{"formula": "bilayer VOBr2", "xc": "ML-r2SCAN+rVV10", "remark": "this method failed a lab check", "separation work [J m⁻²]": 0.235}
{"formula": "CaPS3 bilayer", "xc": "ML-r2SCAN+rVV10", "remark": "this method failed a lab check", "separation work [J m⁻²]": 0.203}
{"formula": "bilayer BaF2(H2O)2", "xc": "ML-r2SCAN+rVV10", "remark": "this method failed a lab check", "separation work [J m⁻²]": 0.641}
{"formula": "NaAuI4 bilayer", "xc": "ML-r2SCAN+rVV10", "remark": "this method failed a lab check", "separation work [J m⁻²]": 0.240}
{"formula": "Ta2AgS4 bilayer", "xc": "ML-r2SCAN+rVV10", "remark": "this method failed a lab check", "separation work [J m⁻²]": 0.404}
{"formula": "InSe bilayer", "xc": "ML-r2SCAN+rVV10", "remark": "this method failed a lab check", "separation work [J m⁻²]": 0.240}
{"formula": "bilayer ThSe2I2", "xc": "ML-r2SCAN+rVV10", "remark": "this method failed a lab check", "separation work [J m⁻²]": 0.209}
{"formula": "bilayer SrBi2O4", "xc": "ML-r2SCAN+rVV10", "remark": "this method failed a lab check", "separation work [J m⁻²]": 0.353}
{"formula": "bilayer TiVS4", "xc": "ML-r2SCAN+rVV10", "remark": "this method failed a lab check", "separation work [J m⁻²]": 0.344}
{"formula": "Na3TeO3(OH) bilayer", "xc": "ML-r2SCAN+rVV10", "remark": "this method failed a lab check", "separation work [J m⁻²]": 0.332}
{"formula": "LaBr2 bilayer", "xc": "ML-r2SCAN+rVV10", "remark": "this method failed a lab check", "separation work [J m⁻²]": 0.201}
{"formula": "HfTeSe bilayer", "xc": "ML-r2SCAN+rVV10", "remark": "this method failed a lab check", "separation work [J m⁻²]": 0.287}